Estimates, from a fitted model

Columns: ML-estimated lattice constant c [nm]; ML-estimated highest optical phonon frequency [THz]; ML-estimated polycrystalline bulk modulus [GPa]
Cu2YbBiO6 (copper ytterbium bismuth oxide) (R-3) | 1.472 18.9 110
intermetallic PrNiPb (P-62m) | 0.4179 5.34 78
EuSe3Ti (P63/mmc) | 0.910 7.94 52
B8Cu10FeRh18 (P4/mbm) | 0.3918 16.0 230
Dy2Co3Ge5 (dysprosium cobalt germanide) (P4/mnc) | 0.614 8.99 130
KCaAs (potassium calcium arsenide) (P4/nmm) | 0.840 6.77 28
MnTl2GeS4 (I-42m) | 0.776 12.1 30
intermetallic Ta0.01Ti0.99RhGa (P63/mmc) | 0.528 8.49 160
Zn0.91Cu2.02Si1.04Se0.17S3.83 (I-4) | 1.003 15.2 90
SmZnAsS (P4/nmm) | 1.172 8.65 71
Nb0.6Hf0.4As (I41md) | 1.303 8.16 160
AlRuSi (aluminum ruthenium silicide) (P-62m) | 0.502 13.9 180
Ca3NiSO6 (R-3c) | 0.984 28.0 90